Learned estimates of DFT results for materials that may not exist (not calculations).

compound & symmetry & method & remark & result \\
\hline
SrPdSn & P-62m & ML-DFT-r2SCAN & - & plasma frequency 3.60 eV \\
1L-h-BN contacted by NiAl (110) & - & ML-r²SCAN+rVV10 with HSE06 band edges & this method failed a lab check & electron barrier 3.43 eV \\
Ga$_{0.375}$Al$_{0.625}$Sb/In$_{0.75}$Al$_{0.1875}$Ga$_{0.0625}$As interface, pseudomorphic on AlP$_{0.125}$Sb$_{0.875}$(001) & - & ML-HSE06 with spin–orbit coupling & this method failed a lab check & hole barrier from the first layer into the second 0.43 eV \\
HfO$_2$ (100) [Pca2$_1$]/cubic Li$_2$Se (111) junction & - & ML-r²SCAN+rVV10 & this method failed a lab check & work of separation 0.71 J/m² \\
BaTiO3/LaScO3 on Ba0.5Pb0.5GeO3(001) & - & an ML model of a dielectric-dependent hybrid with spin–orbit coupling & this method failed a lab check & hole barrier from the first layer into the second 0.18 eV \\
(101) Hf$_3$Mg$_2$In$_3$ surface & P4/mmm, tetragonal & an ML model of the study of adsorption in HSE06+D4 (starting from r²SCAN's structures) & - & adsorption energy of OH by HSE06+D4 -2.26 eV \\
MnW$_3$(PO$_4$)$_6$ & R3, rhombohedral & ML-r²SCAN+U & - & hole mass 14.3 m_e \\
LiCdB3S6 & Cc & ML-r²SCAN+rVV10 & - & mean lattice thermal conductivity with one isotope of each element at 300 K by the Boltzmann equation in r2SCAN 1.24 W/(m K) \\
CdHg3H8N2F10 & P21/m & ML-r²SCAN+rVV10 & - & electron effective mass 0.56 m_e \\
SrGeO$_3$/AgTaO$_3$ interface, pseudomorphic on KTaO$_3$(001) & - & an ML model of a dielectric-dependent hybrid with spin–orbit coupling & this method failed a lab check & electron barrier from the first layer into the second 1.51 eV \\
tetragonal PaAs$_2$ (001) contact to tetragonal TeO$_2$ (101) & - & ML-r²SCAN+rVV10 with HSE06 band edges & this method failed a lab check & electron barrier 1.38 eV \\
Pt$_3$Sn (111) coating on Al-ended Ti$_2$AlC (0001) & - & ML-r²SCAN+rVV10 & this method failed a lab check & work of separation 3.63 J/m² \\
TiNbO$_5$ & P4/n, tetragonal & ML-r²SCAN+U+rVV10 & - & shear modulus 44.6 GPa \\
ordered Ga$_{0.2}$Al$_{0.8}$As & I$\bar{4}$, tetragonal & ML-r²SCAN and r²SCAN+rVV10 & - & static dielectric constant 10.7 \\
amorphous La56Cr44 oxynitride with 39% N & - & ML-r²SCAN with HSE06's shift & a learned potential made the glass; this method failed a lab check & estimated Tauc gap 3.20 eV \\
film of cubic CuI (110) on orthorhombic Ba$_3$P$_4$ (100) & - & ML-r²SCAN+rVV10 with HSE06 band edges & - & valence offset (film less substrate) -0.50 eV \\